Output of a DFT surrogate for known or invented materials (not simulated directly).

## R-3c NaNO3(10-14) on Cmc21 Sr2Nb2O7(010)
ML-r²SCAN+rVV10 with HSE06 band edges results
hole barrier from NaNO₃ into Sr₂Nb₂O₇: -0.43 eV

## F-43m GaSb(100) on P42/mnm TiO2(100)
ML-r²SCAN+rVV10 with HSE06 band edges results
hole barrier from GaSb into TiO₂: 3.21 eV

## LiCl (100) on a Ge (110) substrate
ML-r²SCAN+rVV10 with HSE06 band edges results
hole barrier from LiCl into Ge: -3.50 eV

## I-42d ZnCN2(110) on Pnma GeSe(001)
ML-r²SCAN+rVV10 with HSE06 band edges results
hole barrier from ZnCN₂ into GeSe: -1.99 eV

## LiI (100) on a KAuO₂ (011) substrate
ML-r²SCAN+rVV10 with HSE06 band edges results
hole barrier from LiI into KAuO₂: 0.47 eV

## Gd₃Ga₅O₁₂ (110) on an AgCl (100) substrate
ML-r²SCAN+rVV10 with HSE06 band edges results
remark: 4f levels left out
hole barrier from Gd₃Ga₅O₁₂ into AgCl: -1.35 eV

## LiRhO₂ (0001) on a Sr₃GeO (100) substrate
ML-r²SCAN+rVV10 with HSE06 band edges results
hole barrier from LiRhO₂ into Sr₃GeO: -2.88 eV

## Pna21 MgGeN2(100) on R-3m Bi2Te2S(0001)
ML-r²SCAN+rVV10 with HSE06 band edges results
hole barrier from MgGeN₂ into Bi₂Te₂S: -0.89 eV

## MgO₂H₂ (0001) on a HfO₂ (001) [Pbca] substrate, fit 3
ML-r²SCAN+rVV10 with HSE06 band edges results
hole barrier from MgO₂H₂ into HfO₂: 1.63 eV

## MgAl₂C₂ (101̄1) on a CuAlS₂ (101) substrate
ML-r²SCAN+rVV10 with HSE06 band edges results
hole barrier from MgAl₂C₂ into CuAlS₂: 1.15 eV

## Fm-3m KCl(100) on Fd-3m MgAl2O4(111), fit 2
ML-r²SCAN+rVV10 with HSE06 band edges results
hole barrier from KCl into MgAl₂O₄: -1.33 eV

## CuGaSe₂ (101) on a PbTe (100) substrate
ML-r²SCAN+rVV10 with HSE06 band edges results
hole barrier from CuGaSe₂ into PbTe: -0.26 eV

## Dy₂O₂Te (101) on an InGa₃N₄ (010) [wurtzite (11-20)] substrate
ML-r²SCAN+rVV10 with HSE06 band edges results
remark: 4f levels left out
hole barrier from Dy₂O₂Te into InGa₃N₄: 1.24 eV

## InGaN₂ (100) [wurtzite (11-20)] on a PrSF (001) substrate
ML-r²SCAN+rVV10 with HSE06 band edges results
remark: 4f levels left out
hole barrier from InGaN₂ into PrSF: 0.33 eV

## F-43m ZnS(110) on Pnma CaTiO3(001), fit 2
ML-r²SCAN+rVV10 with HSE06 band edges results
hole barrier from ZnS into CaTiO₃: 2.18 eV

## NaMgF₃ (001) on a cubic Nd₂O₃ (100) substrate
ML-r²SCAN+rVV10 with HSE06 band edges results
remark: 4f levels left out
hole barrier from NaMgF₃ into Nd₂O₃: -3.97 eV

## CuAlS₂ (101) on a CaS (100) substrate
ML-r²SCAN+rVV10 with HSE06 band edges results
hole barrier from CuAlS₂ into CaS: 0.46 eV

## FeP₂ (001) on a Ca₃GeO (001) substrate
ML-r²SCAN+rVV10 with HSE06 band edges results
hole barrier from FeP₂ into Ca₃GeO: -1.12 eV

## Sr₂Nb₂O₇ (010) on a Ga₄C₃ (0001) [R3̄m] substrate
ML-r²SCAN+rVV10 with HSE06 band edges results
hole barrier from Sr₂Nb₂O₇ into Ga₄C₃: -3.44 eV

## BiOF (001) on a ZrGeO₄ (001) substrate
ML-r²SCAN+rVV10 with HSE06 band edges results
hole barrier from BiOF into ZrGeO₄: 0.21 eV

## CdF₂ (110) on a GaF₃ (011̄2) substrate
ML-r²SCAN+rVV10 with HSE06 band edges results
hole barrier from CdF₂ into GaF₃: 3.75 eV

## Rh₂O₃ (100) on a Ge (111) substrate
ML-r²SCAN+rVV10 with HSE06 band edges results
hole barrier from Rh₂O₃ into Ge: -1.24 eV

## CaNb₂O₆ (010) on a CuInS₂ (110) substrate
ML-r²SCAN+rVV10 with HSE06 band edges results
hole barrier from CaNb₂O₆ into CuInS₂: -3.11 eV

## R-3 MnTiO3(01-12) on P63mc InN(10-10)
ML-r²SCAN+rVV10 with HSE06 band edges results
hole barrier from MnTiO₃ into InN: -0.34 eV

## RbH (100) on a CaF₂ (110) substrate, fit 2
ML-r²SCAN+rVV10 with HSE06 band edges results
hole barrier from RbH into CaF₂: 4.39 eV

## LaInO₃ (100) on an InGaP₂ (100) [zincblende (110)] substrate
ML-r²SCAN+rVV10 with HSE06 band edges results
hole barrier from LaInO₃ into InGaP₂: -2.34 eV

## t-ZrO₂ (100) on a Cu₂SnS₃ (010) substrate
ML-r²SCAN+rVV10 with HSE06 band edges results
hole barrier from ZrO₂ into Cu₂SnS₃: -3.39 eV

## Bi₂Se₃O₁₀ (111̄) on a CdTe (110) substrate
ML-r²SCAN+rVV10 with HSE06 band edges results
hole barrier from Bi₂Se₃O₁₀ into CdTe: -2.63 eV

## Bi₂OS₂ (001) on a BeS (111)A substrate, fit 3
ML-r²SCAN+rVV10 with HSE06 band edges results
hole barrier from Bi₂OS₂ into BeS: 0.25 eV

## GeSb₂Te₄ (0001) on a MgTe (112̄0) substrate
ML-r²SCAN+rVV10 with HSE06 band edges results
hole barrier from GeSb₂Te₄ into MgTe: 1.09 eV

## Mg₂GeO₄ (111) on an AlInP₂ (112) [zincblende (110)] substrate
ML-r²SCAN+rVV10 with HSE06 band edges results
hole barrier from Mg₂GeO₄ into AlInP₂: -2.85 eV

## Ag₂BaSnSe₄ (001) on a CaMoO₄ (001) substrate
ML-r²SCAN+rVV10 with HSE06 band edges results
hole barrier from Ag₂BaSnSe₄ into CaMoO₄: 3.77 eV